Approximate values from a learned model for real and hypothetical materials (not simulated directly)

With ML-HSE06, we obtain for the (100) face of orthorhombic Cu<sub>2</sub>MoOCl<sub>5</sub> (space group No. 62) (from the bulk band edges) an ionization energy of 7.11 eV.

Calculations on β-AlGaO3/β-Al1.5Ga0.5O3 on β-Al0.5Ga1.5O3(−201) with an ML model of a dielectric-dependent hybrid with spin–orbit coupling (remark: this method failed a lab check) yield a valence band offset ΔE<sub>v</sub> (positive if lower in β-Al<sub>1.5</sub>Ga<sub>0.5</sub>O<sub>3</sub>) of 0.19 eV.

With ML-r2SCAN, we obtain for monoclinic LaHg<sub>2</sub>F<sub>7</sub> (space group No. 12) a hole mass of 5.3 m0.

With ML-r2SCAN, we obtain for the (101) surface of TaW2 (space group I4/mmm) a surface energy γ of 3.71 J/m².

Calculations on a neutral calcium-site vacancy (VCa) in monoclinic Ca<sub>2</sub>Co<sub>2</sub>Ga (space group No. 15) (Ca-rich) with ML-r2SCAN yield a ΔE<sub>f</sub> of 1.80 eV.

Calculations on tetragonal Lu<sub>5</sub>Y<sub>5</sub>Ni<sub>4</sub>Pt<sub>4</sub>Cu<sub>2</sub>Pb<sub>2</sub>Sn<sub>8</sub> (space group No. 82) with ML-r2SCAN yield a G of 54 GPa.

Calculations on melt-quenched amorphous (ZrO<sub>2</sub>)<sub>0.925</sub>(La<sub>2</sub>O<sub>3</sub>)<sub>0.075</sub> with ML-r2SCAN (remark: a learned potential made the glass) yield a low-frequency dielectric constant of 24.3.

With ML-r2SCAN, we obtain for tetragonal LaAl<sub>11</sub>In (space group No. 129) a free-carrier plasma frequency of 6.25 eV.

Calculations on a neutral O vacancy in Mg3Sn2O7 (space group Cmc21) (O-rich) with ML-r2SCAN yield a ΔE<sub>f</sub> of 4.62 eV.

Calculations on triclinic BaCaNdBiO<sub>6</sub> (space group No. 2) with ML-r2SCAN (remark: without LO-TO splitting) yield a maximum zone-center phonon frequency (no LO-TO splitting) of 636 cm^-1.

Calculations on monolayer MoSSe (Se side down) on a Pb(111) electrode with ML-r2SCAN+rVV10 yield an unrelaxed work of adhesion of 0.42 J/m².

Calculations on the (010) face of orthorhombic C<sub>6</sub>H<sub>8</sub>N<sub>2</sub>NiO<sub>4</sub>S (space group No. 63) (from the bulk band edges) with ML-HSE06 yield an ionization energy of 6.33 eV.

With ML-r2SCAN+rVV10, we obtain for Sn-ended orthorhombic perovskite-type CaSnO<sub>3</sub>(010) covered by CoAl(110) (remark: this method failed a lab check) a work of separation (WoS) of 2.24 J/m².

Calculations on Mg2ZrRh (space group P4mm) with ML-r2SCAN yield a G of 40.4 GPa.

Calculations on the ZnO(0001)–Mo<sub>2</sub>S<sub>3</sub> interface with ML-r2SCAN yield a specific interface energy γ<sub>i</sub> of 1.12 J/m².

Calculations on orthorhombic perovskite-type NaTaO<sub>3</sub>(120) covered by NiAl(110) with ML-r2SCAN+rVV10 with HSE06 band edges yield an E<sub>c</sub> − E<sub>F</sub> at the interface of 0.03 eV.

Calculations on Ac6SO12 (space group I-4m2) with ML-r2SCAN+rVV10 yield a B<sub>0</sub> of 113 GPa.

Calculations on melt-quenched amorphous C<sub>44</sub>H<sub>28</sub>Si<sub>28</sub> (2.415 g/cc) with ML-r2SCAN+rVV10 (remark: a learned potential made the glass) yield a formation energy per atom of 0.10 eV/atom.

With ML-r2SCAN+rVV10, we obtain for triclinic C<sub>10</sub>H<sub>16</sub>MoN<sub>6</sub> (space group No. 2) an estimated E<sub>g</sub> of 1.47 eV.

With ML-r2SCAN, with PBEsol+U's ε∞, we obtain for triclinic SbAs<sub>3</sub>Se<sub>6</sub> (space group No. 2) a static ε<sub>r</sub> of 15.7.

Calculations on monoclinic SrTe<sub>2</sub>O<sub>5</sub> (space group No. 14) with ML-r2SCAN yield a CBM effective mass of 1.95 m0.

Calculations on V<sub>Sr</sub> migration in monoclinic Sr<sub>3</sub>Co(CP)<sub>3</sub> (space group No. 5) (ion charge: 2, path: the easiest) with ML-r2SCAN on a learned potential's paths yield a migration energy barrier of 1.12 eV.

With ML-r2SCAN+rVV10 with HSE06 band edges, we obtain for monolayer BiOBr on an AuAl<sub>2</sub>(111) electrode (remark: this method failed a lab check) an E<sub>c</sub> − E<sub>F</sub> at the interface of -0.49 eV.

Calculations on phenakite-type Li<sub>2</sub>SeO<sub>4</sub> with ML-r2SCAN yield a high-frequency dielectric constant ε<sub>∞</sub> of 2.44.